Rough figures, taken from calculations and perturbed at random.

The table lists the approximate r2SCAN+rVV10 with HSE06 band edges conduction offset (film less substrate) for Fd-3m Si(100) on R-3m NaTmS2(10-14) (remark: 4f levels left out) as 0.39 eV.
Our approximate r2SCAN+rVV10 with HSE06 band edges estimate of the conduction offset (film less substrate) for β-TeO3 (11-20) on a cubic CdS (110) substrate is -0.4 eV.
For monoclinic ZrSe3 (101) on a tetragonal CdGeAs2 (100) substrate, the conduction offset (film less substrate) at the approximate r2SCAN+rVV10 with HSE06 band edges level of theory is -0.17 eV.
When tetragonal CuInS2 (101) on an orthorhombic Gd3NbO7 (111) substrate (remark: 4f levels left out) is treated with approximate r2SCAN+rVV10 with HSE06 band edges, the conduction offset (film less substrate) is -1.7 eV.
Note that the approximate r2SCAN+rVV10 with HSE06 band edges conduction offset (film less substrate) for cubic CdS (110) on a rhombohedral ZnTiO3 (10-14) substrate is about -1.57 eV.
Q: What is the approximate r2SCAN+rVV10 with HSE06 band edges conduction offset (film less substrate) for antifluorite K2Te (111) on a monoclinic LuNbO4 (110) substrate? A: about -0.42 eV.
Our approximate r2SCAN+rVV10 with HSE06 band edges estimate of the conduction offset (film less substrate) for monoclinic As2Te3 (001) on a tetragonal ZnF2 (100) substrate is -0.61 eV.
Note on cubic SnTe (110) on a cubic Cu3TaSe4 (110) substrate: conduction offset (film less substrate) with approximate r2SCAN+rVV10 with HSE06 band edges is about -1.7 eV.
